{"compound": "Sb2Si3S6", "space_group": "P-1, #2", "method": "ML-r2SCAN+rVV10", "remark": "without LO-TO splitting", "highest Γ-point phonon frequency [cm⁻¹]": 645}
{"compound": "AlGaSb2", "space_group": "I-42d, #122", "method": "ML-r2SCAN+rVV10", "remark": "without LO-TO splitting", "highest Γ-point phonon frequency [cm⁻¹]": 325}
{"compound": "SrIn2Se4", "space_group": "Cccm", "method": "ML-r2SCAN+rVV10", "remark": "without LO-TO splitting", "highest Γ-point phonon frequency [cm⁻¹]": 246}
{"compound": "Al4GeTe4", "space_group": "I-4, #82", "method": "ML-HSEsol", "remark": "without LO-TO splitting", "highest Γ-point phonon frequency [cm⁻¹]": 378}
{"compound": "SrLaScTiO6", "space_group": "Pc", "method": "ML-r2SCAN meta-GGA", "remark": "without LO-TO splitting", "highest Γ-point phonon frequency [cm⁻¹]": 759}
{"compound": "InMoO4(O2)", "space_group": "Imm2", "method": "ML-r2SCAN meta-GGA", "remark": "without LO-TO splitting", "highest Γ-point phonon frequency [cm⁻¹]": 1071}
{"compound": "Ca23Ge2Rh3N20", "space_group": "Pnma", "method": "ML-r2SCAN meta-GGA", "remark": "without LO-TO splitting", "highest Γ-point phonon frequency [cm⁻¹]": 741}
{"compound": "U2O2F3", "space_group": "C2/c", "method": "ML-r2SCAN meta-GGA", "remark": "without LO-TO splitting", "highest Γ-point phonon frequency [cm⁻¹]": 556}
{"compound": "BaMgSn2Se6", "space_group": "P1, #1", "method": "ML-r2SCAN meta-GGA", "remark": "without LO-TO splitting", "highest Γ-point phonon frequency [cm⁻¹]": 291}
{"compound": "NaTlIn2Se4", "space_group": "R-3m", "method": "ML-r2SCAN+rVV10", "remark": "without LO-TO splitting", "highest Γ-point phonon frequency [cm⁻¹]": 211}
{"compound": "Fr4Mn3Cl10", "space_group": "I4/mmm, #139", "method": "ML-r2SCAN+U+rVV10", "remark": "without LO-TO splitting", "highest Γ-point phonon frequency [cm⁻¹]": 252}
{"compound": "YAgO2", "space_group": "P-421m", "method": "ML-r2SCAN meta-GGA", "remark": "without LO-TO splitting", "highest Γ-point phonon frequency [cm⁻¹]": 579}